Predictions of a model fitted to DFT for materials that may not exist.

ML-DFT (r2SCAN) run on rhombohedral ZnNi2In2Ga2SrO12 [R3m, no. 160] finished: predicted bandgap energy = 0.73 eV
ML-r2SCAN+rVV10 run on tetragonal CuSbAs2 [P-4m2, no. 115] finished: predicted bandgap energy = 0.00 eV
ML-DFT (r2SCAN) run on MgZr30Sn18Si5 [R-3m] finished: predicted bandgap energy = 0.00 eV
ML-r2SCAN+rVV10 run on monoclinic Hg2In2PaI6 [C2/m, no. 12] finished: predicted bandgap energy = 0.93 eV
ML-r2SCAN+rVV10 run on orthorhombic SbFeS3 [Pmc21, no. 26] finished: predicted bandgap energy = 0.53 eV
ML-DFT (r2SCAN) run on tetragonal La3ScMg [P4/nmm, no. 129] finished: predicted bandgap energy = 0.00 eV
ML-DFT (r2SCAN) run on orthorhombic BaSrNb2O7 [Pbcm, no. 57] finished: predicted bandgap energy = 2.48 eV
ML-DFT (r2SCAN) run on orthorhombic PrNi2AlSi2 [Cmmm, no. 65] (remark: 4f levels left out) finished: predicted bandgap energy = 0.00 eV
ML-r2SCAN+U run on cubic Ca16Si7PoO32 [P-43m, no. 215] finished: predicted bandgap energy = 3.66 eV
ML-r2SCAN+rVV10 run on orthorhombic Mg2PbAs2 [Pnma, no. 62] finished: predicted bandgap energy = 0.72 eV
ML-DFT (r2SCAN) run on tetragonal YPd5In2 [I4/mmm, no. 139] finished: predicted bandgap energy = 0.00 eV
ML-r2SCAN+rVV10 run on PdCr2Se4 [P21/m] finished: predicted bandgap energy = 0.00 eV
ML-r2SCAN+rVV10 run on triclinic C6H5O7PSSn2 [P-1, no. 2] finished: predicted bandgap energy = 3.38 eV
ML-DFT (r2SCAN) run on monoclinic MgGa2GeP4 [Cm, no. 8] finished: predicted bandgap energy = 0.95 eV
ML-DFT (r2SCAN) run on monoclinic TeFeO4 [P21/c, no. 14] finished: predicted bandgap energy = 0.00 eV
ML-DFT (r2SCAN) run on rhombohedral Mg4Pd3Ag [R-3m, no. 166] finished: predicted bandgap energy = 0.00 eV
ML-DFT (r2SCAN) run on orthorhombic AgPbNi2O7 [Imma, no. 74] finished: predicted bandgap energy = 0.00 eV
ML-r2SCAN+rVV10 run on Tl5PO4Cl2 [Amm2] finished: predicted bandgap energy = 2.46 eV
ML-r2SCAN+rVV10 run on monoclinic TlAlI4 [P21/c, no. 14] finished: predicted bandgap energy = 3.64 eV
ML-DFT (r2SCAN) run on CuTl2Se3S [P1] finished: predicted bandgap energy = 0.00 eV
ML-DFT (r2SCAN) run on orthorhombic LaZnMn3 [Cmcm, no. 63] finished: predicted bandgap energy = 0.00 eV
ML-DFT (r2SCAN) run on monoclinic Y2HfO5 [C2/m, no. 12] finished: predicted bandgap energy = 4.41 eV
ML-DFT (r2SCAN) run on hexagonal Zr5In3C [P63/mcm, no. 193] finished: predicted bandgap energy = 0.00 eV
ML-r2SCAN+U+rVV10 run on hexagonal Zn2FeNF11 [P63mc, no. 186] finished: predicted bandgap energy = 1.38 eV
ML-DFT (r2SCAN) run on monoclinic Ti4W2Cu3C3 [C2/c, no. 15] finished: predicted bandgap energy = 0.00 eV
ML-DFT (r2SCAN) run on DyMg7Zn3InAu2 [P6/mmm] (remark: 4f levels left out) finished: predicted bandgap energy = 0.00 eV
ML-r2SCAN+rVV10 run on Ag2TiTe4 [I-42m] finished: predicted bandgap energy = 0.00 eV
ML-r2SCAN+rVV10 run on La3Y4Te8 [C2/m] finished: predicted bandgap energy = 0.00 eV
ML-r2SCAN+rVV10 run on WRu2O7 [P21/c] finished: predicted bandgap energy = 0.00 eV
ML-DFT (r2SCAN) run on orthorhombic Re5Sn3 [Fmmm, no. 69] finished: predicted bandgap energy = 0.00 eV
ML-DFT (r2SCAN) run on CaIr2Te4 [Fd-3m] finished: predicted bandgap energy = 0.87 eV
ML-DFT (r2SCAN) run on Ba8Zr3Sb4O24 [I4/mmm] finished: predicted bandgap energy = 4.07 eV